Estimates for ideal, clean interfaces

We ran ML-estimated r2SCAN+rVV10 on tetragonal yttrium disilicide (101) grown on hafnium tritelluride (001) and found that its work of separation is 0.96 J m-2.
We ran ML-estimated r2SCAN+rVV10 on molybdenum(110) grown on PtSb(10-11) and found that its work of separation is 3.39 J m-2.
We ran ML-estimated r2SCAN+rVV10 on terbium(10-11) grown on dizirconium silicide (101) and found that its work of separation is 2.63 J m-2.
We ran ML-estimated r2SCAN+rVV10 on P-6m2 WC(10-10) on Pa-3 MgSe2(100) (remark: this method failed a lab check: work of separation) and found that its work of separation is 1.1 J m-2.
We ran ML-estimated r2SCAN+rVV10 on Ti4O5(101) grown on tin(100) and found that its work of separation is 2.29 J m-2.
We ran ML-estimated r2SCAN+rVV10 on scandium monoselenide (100) grown on PtIn2(111) and found that its work of separation is 1.12 J m-2.
When palladium(111) on magnesium titanate (0001) is calculated with ML-estimated r2SCAN+rVV10 (remark: this method failed a lab check: a work of adhesion's change between two substrates), the work of separation is 0.99 J m-2.
When nickel monoboride (110) grown on lead chlorofluoride (001) is calculated with ML-estimated r2SCAN+rVV10 (remark: this method failed a lab check: work of separation), the work of separation is 0.73 J m-2.